Machine-learning estimates, not calculations

We ran ML-estimated r²SCAN+rVV10 on Im-3m W(100) on Fm-3m CdF2(110) (remark: this method failed a lab check: work of separation) and found that its work of separation is 2.4 J/m².
When P6/mmm NdGa2(10-11) on Fd-3m C(110) is calculated with ML-estimated r²SCAN+rVV10 (remark: this method failed a lab check: work of separation), the work of separation is 3.3 J/m².
We ran ML-estimated r²SCAN+rVV10 on Fe (111) (Im-3m) grown on Hf2Ge (211) (I4/mcm) and found that its work of separation is 3.9 J/m².
We ran ML-estimated r²SCAN+rVV10 on NdPt2 (100) (Fd-3m) grown on MoS2 (0001) (P6_3/mmc) (remark: this method failed a lab check: work of separation) and found that its work of separation is 1.2 J/m².
We ran ML-estimated r²SCAN+rVV10 on Er (0001) (P6_3/mmc) grown on CaAg (111) (Cmcm) and found that its work of separation is 1.8 J/m².
We ran ML-estimated r²SCAN+rVV10 on ScPt (111) (Pm-3m) grown on Nb5N6 (0001) (P6_3/mcm) and found that its work of separation is 3.3 J/m².
When Mo (110) bonded to scheelite-structured CaMoO4 (001) is calculated with ML-estimated r²SCAN+rVV10 (remark: this method failed a lab check: a work of adhesion's change between two substrates), the work of separation is 1.8 J/m².
When Pm-3n V3Si(110) on Fm-3m NaF(100) is calculated with ML-estimated r²SCAN+rVV10 (remark: this method failed a lab check: work of separation), the work of separation is 0.8 J/m².
When P-6m2 WC(10-10) on I4/mcm RbN3(112) is calculated with ML-estimated r²SCAN+rVV10 (remark: this method failed a lab check: work of separation), the work of separation is 0.7 J/m².
We ran ML-estimated r²SCAN+rVV10 on Ag (100) (Fm-3m) grown on NiGe (001) (Pnma) and found that its work of separation is 2.1 J/m².
When Ir (001) bonded to Si-ended caesium chloride-structured RuSi (111) is calculated with ML-estimated r²SCAN+rVV10 (remark: this method has passed no lab check, and failed one on pairs that react), the work of separation is 4.9 J/m².
We ran ML-estimated r²SCAN+rVV10 on ScSe (100) (Fm-3m) grown on Cs (110) (Im-3m) and found that its work of separation is 0.4 J/m².